Estimated by a model fitted to DFT

| Formula | Functional | Remark | Result |
|---|---|---|---|
| P63/mmc Ta2GaC(0001) on P6/mmm NdGa2(10-11) | estimated r²SCAN+rVV10 | - | work per unit area to separate the interface into two free surfaces 3.45 J m-2 |
| hexagonal Ru(0001)/rhombohedral La₄Ti₃O₁₂(011̄2) | estimated r²SCAN+rVV10 | this method failed a lab check: work of separation | work per unit area to separate the interface into two free surfaces 1.27 J m-2 |
| trigonal GeO₂(011̄1)/orthorhombic Cu₂ZnSiS₄(010) | estimated r²SCAN+rVV10 | - | work per unit area to separate the interface into two free surfaces 0.77 J m-2 |
| face-centered cubic Pd(100)/cubic Mo₃Ge(100) | estimated r²SCAN+rVV10 | - | work per unit area to separate the interface into two free surfaces 4.67 J m-2 |
| TiAl(101)/BaF₂(111) (fluorite structure) stack | estimated r²SCAN+rVV10 | this method failed a lab check: a work of adhesion's change between two substrates | reversible work per unit area to separate the interface into two free surfaces 0.65 J m-2 |
| P63/mmc VP(10-10) on Pm-3m LaPd3(110) | estimated r²SCAN+rVV10 | - | work per unit area to separate the interface into two free surfaces 2.78 J m-2 |
| hexagonal Co(101̄1)/cubic CeO₂(111) | estimated r²SCAN+rVV10 | this method failed a lab check: work of separation | work per unit area to separate the interface into two free surfaces 1.89 J m-2 |
| Pm-3m TmTl(110) on F-43m GaP(110) | estimated r²SCAN+rVV10 | this method failed a lab check: work of separation | work per unit area to separate the interface into two free surfaces 1.9 J m-2 |
| I4/mmm VNi3(001) on I41/a ZrGeO4(001) | estimated r²SCAN+rVV10 | this method failed a lab check: work of separation | work per unit area to separate the interface into two free surfaces 2.78 J m-2 |
| rhombohedral Ni₃Se₂(112̄0)/tetragonal Cu₂HgSiTe₄(110) | estimated r²SCAN+rVV10 | this method failed a lab check: work of separation | work per unit area to separate the interface into two free surfaces 1.27 J m-2 |
| face-centered cubic Al(100)/hexagonal Nb₃S₄(101̄0) | estimated r²SCAN+rVV10 | - | work per unit area to separate the interface into two free surfaces 1.69 J m-2 |
| body-centered cubic Na(110)/tetragonal BaCu₂O₂(100) | estimated r²SCAN+rVV10 | this method failed a lab check: work of separation | work per unit area to separate the interface into two free surfaces 0.71 J m-2 |